# Approximate values from a learned model for known or invented materials (not calculations)

Calculations on Sc3Ni2Zn3 in P-62m, No. 189 with ML-r2SCAN yield an incompressibility K of 93 GPa.
Calculations on ZrThN2 in I41/amd, No. 141 with ML-r2SCAN yield an incompressibility K of 221 GPa.
With ML-r2SCAN+U, we obtain for LaNi2Rh2O9 in P4/mmm, No. 123 an incompressibility K of 183 GPa.
Calculations on Ga5Al2 in C2/c, No. 15 with ML-r2SCAN yield an incompressibility K of 64 GPa.
With ML-r2SCAN, we obtain for Na2Li2SiO4 in P-1 an incompressibility K of 69 GPa.
Calculations on Ti4AuGaN2 in P-6m2, No. 187 with ML-r2SCAN yield an incompressibility K of 179 GPa.
Calculations on PtMnCl4 in P21/c with ML-r2SCAN+U yield an incompressibility K of 22 GPa.
Calculations on ScLa2InO in P4/mmm with ML-r2SCAN+rVV10 yield an incompressibility K of 77 GPa.